Formula; Space group; System; Method; E_vac − E_VBM [eV]
CaCu2O6Sc2; I4/mmm; (101) surface plane, from the bulk band edges; ML-r²SCAN; 4.57
LiRhTe2; R-3m; (01-12) surface plane, from the bulk band edges; ML-r²SCAN; 4.84
O4S3Sc4; Amm2; (102) surface plane, from the bulk band edges; ML-HSE06; 5.64
GaNa3P2; Ibam; (011) surface plane, from the bulk band edges; ML-r2SCAN+rVV10; 3.74